Surrogate-model predictions

{"formula": "C2/m Ni3Sn4(001) on Pm-3n Mo3Si(110)", "xc": "ML-r²SCAN+rVV10", "W_sep [J/m²]": 3.66}
{"formula": "Pnma CaTiO3(100) on Fddd Sc2Se3(001)", "xc": "ML-r²SCAN+rVV10", "W_sep [J/m²]": 1.28}
{"formula": "Fm-3m Rh(110) on P-6m2 NbN(10-12)", "xc": "ML-r²SCAN+rVV10", "W_sep [J/m²]": 5.25}
{"formula": "trigonal PtSe2(0001)/bcc K(110) junction", "xc": "ML-r²SCAN+rVV10", "W_sep [J/m²]": 0.87}
{"formula": "P63/mmc TiSe(10-10) on Fm-3m PbTe(111)", "xc": "ML-r²SCAN+rVV10", "remark": "this method failed a lab check: work of separation", "W_sep [J/m²]": 0.29}
{"formula": "orthorhombic CoB(110)/orthorhombic LaScO3(001) junction", "xc": "ML-r²SCAN+rVV10", "remark": "this method failed a lab check: work of separation", "W_sep [J/m²]": 2.4}
{"formula": "cubic Lu2Ti2O7(110)/rhombohedral NaTmS2(0001) junction", "xc": "ML-r²SCAN+rVV10", "W_sep [J/m²]": 0.64}
{"formula": "trigonal Co2AlSi2(11-20)/bcc K(110) junction", "xc": "ML-r²SCAN+rVV10", "W_sep [J/m²]": 1.12}
{"formula": "cubic SiC2N4(100)/tetragonal Ca4Sb2O(001) junction", "xc": "ML-r²SCAN+rVV10", "W_sep [J/m²]": 0.66}
{"formula": "CoSi2(110)–Be(0001) interface", "xc": "ML-r²SCAN+rVV10", "remark": "this method has passed no lab check, and failed one on pairs that react", "W_sep [J/m²]": 3}
{"formula": "monoclinic NbAs2(001)/tetragonal Hf5Te4(110) junction", "xc": "ML-r²SCAN+rVV10", "W_sep [J/m²]": 1.62}
{"formula": "Pm-3m HoMg(110) on Fm-3m K2S(111)", "xc": "ML-r²SCAN+rVV10", "remark": "this method failed a lab check: work of separation", "W_sep [J/m²]": 0.41}
{"formula": "rhombohedral ZnPdF6(0001)/orthorhombic PbBr2(001) junction", "xc": "ML-r²SCAN+rVV10", "W_sep [J/m²]": 0.81}
{"formula": "tetragonal CoSn2(110)/hexagonal WC(10-10) junction", "xc": "ML-r²SCAN+rVV10", "W_sep [J/m²]": 2.89}
{"formula": "anti-ThCr2Si2-type Gd2BiO2(101)/orthorhombic Sr3GeO(100) junction", "xc": "ML-r²SCAN+rVV10", "remark": "this method failed a lab check: work of separation", "W_sep [J/m²]": 1.35}
{"formula": "hexagonal Re(0001)/tetragonal YSi2(101) junction", "xc": "ML-r²SCAN+rVV10", "W_sep [J/m²]": 3.65}